compound  symmetry  functional  ρλ along the most favorable axis [×10⁻¹⁶ Ω m²]
Sc3Mn4Ir4Pd18  I4/mmm  ML-DFT (r2SCAN)  14
Pd8Sr2Cu  C2/m  ML-DFT (r2SCAN)  16
Rh2TaZn  P4/mmm  ML-DFT (r2SCAN)  7
Ta3SbAl4  P4/mmm  ML-DFT (r2SCAN)  13
Rh4Pt3Pd  C2/m  ML-DFT (r2SCAN)  4.9
LaCrBrF  P-31m  ML-DFT (r2SCAN)  60
Zn5Ga16Ru5  C2/c  ML-DFT (r2SCAN)  34
Ir2PdGe  Cm  ML-DFT (r2SCAN)  10